Surrogate-model predictions for possibly hypothetical materials

Calculations on orthorhombic RuP₂ (101) on top of tetragonal SrZnF₄ (001) with ML-r2SCAN+rVV10 (remark: this method failed a lab check) yield a work of separation W_sep of 0.72 J m-2. Calculations on cubic BP (110) on top of cubic CsF (110) with ML-r2SCAN+rVV10 (remark: this method failed a lab check) yield a work of separation W_sep of 0.22 J m-2. Calculations on Pm-3m ScPd3(110) on P41212 TeO2(101) with ML-r2SCAN+rVV10 (remark: this method failed a lab check) yield a work of separation W_sep of 2.09 J m-2. Calculations on tetragonal BaNb₇O₉ (001) on top of cubic LaAlO₃ (100), fit 2 with ML-r2SCAN+rVV10 (remark: this method failed a lab check) yield a work of separation W_sep of 2.15 J m-2. Calculations on tetragonal NdSF (001) on top of monoclinic Ca₃WO₆ (001) with ML-r2SCAN+rVV10 (remark: this method failed a lab check) yield a work of separation W_sep of 1.29 J m-2. With ML-r2SCAN+rVV10, we obtain for tetragonal MoSi₂ (001) on top of cubic HoRh (110) (remark: this method failed a lab check) a work of separation W_sep of 3.44 J m-2. With ML-r2SCAN+rVV10, we obtain for cubic Ir (110) on top of triclinic Mg₂V₂O₇ (001) (remark: this method failed a lab check) a work of separation W_sep of 1.34 J m-2. Calculations on tetragonal AgInTe₂ (001) on top of cubic BaTe (100) with ML-r2SCAN+rVV10 (remark: this method failed a lab check) yield a work of separation W_sep of 0.38 J m-2. With ML-r2SCAN+rVV10, we obtain for hexagonal CdS (10-10) on top of hexagonal MnSb (10-10), fit 2 (remark: this method failed a lab check) a work of separation W_sep of 0.68 J m-2. With ML-r2SCAN+rVV10, we obtain for rhombohedral CrBr₃ (0001) on top of orthorhombic BiGaO₃ (001) (remark: this method failed a lab check) a work of separation W_sep of 0.24 J m-2. With ML-r2SCAN+rVV10, we obtain for C2/m TaAs2(100) on P-3m1 Nd2O2Se(0001) (remark: this method failed a lab check) a work of separation W_sep of 1.20 J m-2. With ML-r2SCAN+rVV10, we obtain for TiO₂ (100) [P4₂/mnm] on top of TiO₂ (101) [P4₂/mnm], fit 2 (remark: this method failed a lab check) a work of separation W_sep of 2.85 J m-2. Calculations on P-6m2 ZrTe(10-11) on Fm-3m YN(100) with ML-r2SCAN+rVV10 (remark: this method failed a lab check) yield a work of separation W_sep of 1.70 J m-2. With ML-r2SCAN+rVV10, we obtain for tetragonal CdZnTe₂ (100) [zincblende (110)] on top of SiO₂ (100) [I-42d] (remark: this method failed a lab check) a work of separation W_sep of 1.28 J m-2. Calculations on orthorhombic CaTiO₃ (010) on top of orthorhombic Ba₂ZnSb₂ (011), fit 2 with ML-r2SCAN+rVV10 (remark: this method failed a lab check) yield a work of separation W_sep of 0.95 J m-2. With ML-r2SCAN+rVV10, we obtain for orthorhombic BeAl₂O₄ (010) on top of cubic GaP (110) (remark: this method failed a lab check) a work of separation W_sep of 0.85 J m-2. Calculations on cubic Cu (100) on top of tetragonal PdS (001) with ML-r2SCAN+rVV10 (remark: this method failed a lab check) yield a work of separation W_sep of 2.18 J m-2. With ML-r2SCAN+rVV10, we obtain for hexagonal WC (11-20) on top of cubic GaAs (100) (remark: this method failed a lab check) a work of separation W_sep of 2.71 J m-2. Calculations on cubic LaP (100) on top of cubic RbCl (100) with ML-r2SCAN+rVV10 (remark: this method failed a lab check) yield a work of separation W_sep of 0.40 J m-2. Calculations on tetragonal Sr₂ZnN₂ (001) on top of monoclinic ScAl₃N₄ (010) [wurtzite (11-20)] with ML-r2SCAN+rVV10 (remark: this method failed a lab check) yield a work of separation W_sep of 1.50 J m-2. Calculations on cubic SrF₂ (111) on top of hexagonal NdGa₂ (0001) with ML-r2SCAN+rVV10 (remark: this method failed a lab check) yield a work of separation W_sep of 1.02 J m-2. With ML-r2SCAN+rVV10, we obtain for orthorhombic Cs₂Se₃ (010) on top of orthorhombic CaBr₂ (110) (remark: this method failed a lab check) a work of separation W_sep of 0.28 J m-2. Calculations on cubic Pt (111) on top of ScSi₂ (0001) [P6/mmm] with ML-r2SCAN+rVV10 (remark: this method failed a lab check) yield a work of separation W_sep of 5.17 J m-2. Calculations on cubic Lu₂O₃ (100) on top of tetragonal AuI (001), fit 2 with ML-r2SCAN+rVV10 (remark: this method failed a lab check) yield a work of separation W_sep of 0.58 J m-2. Calculations on orthorhombic RuB₂ (100) on top of tetragonal Bi₂O₂Se (103) with ML-r2SCAN+rVV10 (remark: this method failed a lab check) yield a work of separation W_sep of 1.75 J m-2. Calculations on orthorhombic CrB (010) on top of cubic BN (100) with ML-r2SCAN+rVV10 (remark: this method failed a lab check) yield a work of separation W_sep of 4.82 J m-2. Calculations on tetragonal TiAlN₂ (001) [rock salt (100)] on top of TiO₂ (112) [I4₁/amd] with ML-r2SCAN+rVV10 (remark: this method failed a lab check) yield a work of separation W_sep of 2.12 J m-2. Calculations on cubic Sc₃InN (110) on top of tetragonal In (101) with ML-r2SCAN+rVV10 (remark: this method failed a lab check) yield a work of separation W_sep of 1.99 J m-2. With ML-r2SCAN+rVV10, we obtain for orthorhombic Sr₃As₄ (010) on top of TiO₂ (112) [I4₁/amd] (remark: this method failed a lab check) a work of separation W_sep of 0.80 J m-2. Calculations on tetragonal Y₂BiO₂ (001) on top of tetragonal TaP (101) with ML-r2SCAN+rVV10 (remark: this method failed a lab check) yield a work of separation W_sep of 2.93 J m-2. Calculations on cubic ScAl₃ (111) on top of orthorhombic Ga (100) with ML-r2SCAN+rVV10 (remark: this method failed a lab check) yield a work of separation W_sep of 1.74 J m-2. With ML-r2SCAN+rVV10, we obtain for monoclinic Ni₃Sn₄ (001) on top of tetragonal RbAlF₄ (100) (remark: this method failed a lab check) a work of separation W_sep of 0.32 J m-2.